{"formula": "amorphous tantalum boron oxide (Ta₀.₆₈B₀.₃₂O₂.₁₈)", "xc": "ML-r2SCAN with HSE06's shift", "remark": "a learned potential made the glass; this method failed a lab check", "predicted optical band gap (Tauc) [eV]": 4.81}
{"formula": "orthorhombic Ti₃SiC", "sg": "Cmcm, orthorhombic", "case": "neutral point defect V_C, C-rich", "xc": "ML-r²SCAN", "formation enthalpy [eV]": 2.96}
{"formula": "rhombohedral BaSnF₆ (barium hexafluorostannate)", "sg": "R3̄, rhombohedral", "case": "point defect O_F", "xc": "ML-HSE06", "remark": "further charges may be stable", "trap level Et − Ev (0/−) [eV]": 4.55}
{"formula": "monoclinic Cu₂SiTe₃", "sg": "Cc, monoclinic", "case": "point defect Mg_Cu", "xc": "ML-r2SCAN+rVV10 with HSE06 band edges", "remark": "further charges may be stable", "trap level Et − Ev (+/0) [eV]": 0.82}
{"formula": "hexagonal Ca₂MgRh₃", "sg": "P6₃/mmc, hexagonal", "xc": "ML-r²SCAN", "direction-averaged coefficient of linear thermal expansion (CLTE) at room temperature [ppm/°C]": 11.9}
{"formula": "fluorite-type ceria(110) covered by copper(001)", "xc": "ML-r2SCAN+rVV10 with HSE06 band edges", "electron Schottky barrier [eV]": 0.91}
{"formula": "monoclinic Ca₃Ni₄Sb₇", "sg": "C2/m, monoclinic", "xc": "ML-r²SCAN", "plasma frequency ωp [eV]": 3.17}
{"formula": "orthorhombic CaRuCo₂", "sg": "Pnma, orthorhombic", "xc": "ML-r²SCAN", "K0 [GPa]": 103}
{"formula": "Mg4SiN4", "sg": "Cmcm", "xc": "ML-r2SCAN+rVV10", "formation enthalpy [eV/atom]": -1.07}
{"formula": "monoclinic V₄Sb₂S₅O₁₀", "sg": "C2/c, monoclinic", "xc": "ML-r²SCAN", "static dielectric constant κ": 12.2}
{"formula": "orthorhombic Mg₂Sn₆Ge₂P₂O₂₃", "sg": "Immm, orthorhombic", "xc": "ML-r²SCAN", "static dielectric constant κ": 11.8}
{"formula": "amorphous aluminum silicon tantalum oxide (Al₀.₆₈Si₀.₂₂Ta₀.₁O₁.₇₁)", "xc": "ML-r²SCAN", "remark": "a learned potential made the glass", "predicted band gap (tail states included) [eV]": 4.07}
{"formula": "tetragonal Sc₂SeF₄(111) surface", "sg": "P4₂/n, tetragonal", "xc": "ML-r²SCAN", "valence band maximum below the vacuum level [eV]": 6.11}
{"formula": "a-Te-Zr-As (24 at.% Zr and 15 at.% As, balance Te)", "xc": "ML-r2SCAN+rVV10", "remark": "a learned potential made the glass", "density ρ [g/cm³]": 5.43}
{"formula": "ErScSeS2", "sg": "Pnma", "xc": "ML-r²SCAN", "static dielectric constant κ": 20.7}
{"formula": "triclinic SrY₂Si₃O₁₀", "sg": "P1̄, triclinic", "case": "point defect B_Si, in the growth that favours it most", "xc": "ML-r2SCAN with HSE06 band edges", "remark": "further charges may be stable", "midgap formation energy [eV]": 0.29}
{"formula": "tetragonal MgGeSeO₆", "sg": "P4₂nm, tetragonal", "case": "neutral point defect V_O, O-rich", "xc": "ML-r²SCAN", "formation enthalpy [eV]": 2.04}
{"formula": "amorphous Ti48Ge35Nb17 oxide", "xc": "ML-r2SCAN with HSE06's shift", "remark": "a learned potential made the glass; this method failed a lab check", "predicted optical band gap (Tauc) [eV]": 4.29}
{"formula": "tetragonal GePoO₄", "sg": "I4₁/amd, tetragonal", "xc": "ML-HSE06", "formation enthalpy [eV/atom]": -1.29}
{"formula": "amorphous Sb66Y34 oxynitride with 35% N", "xc": "ML-HSE06", "remark": "a learned potential made the glass", "predicted band gap (tail states included) [eV]": 2.87}
{"formula": "interface between Ca₃Tl and a-HfSiO₄", "xc": "ML-r²SCAN", "remark": "a learned potential made the glass; this method failed a lab check", "WF_eff [eV]": 3.63}
{"formula": "rhombohedral CoGa₂TeO₈", "sg": "R3̄, rhombohedral", "xc": "ML-r2SCAN+U and HSE06", "static dielectric constant κ": 14.9}
{"formula": "tetragonal Rb₂AlF₅ (dirubidium pentafluoroaluminate)", "sg": "P4/mmm, tetragonal", "case": "neutral point defect V_Al, Al-rich", "xc": "ML-r²SCAN", "formation enthalpy [eV]": 15.25}
{"formula": "tetragonal CaY₂O₂", "sg": "I4/mmm, tetragonal", "xc": "ML-PBEsol", "K0 [GPa]": 39.2}